{"compound": "Mn₂LuI₄Br₂", "space_group": "C2/m", "method": "ML-r2SCAN", "cohesive energy [eV/atom]": 3.25}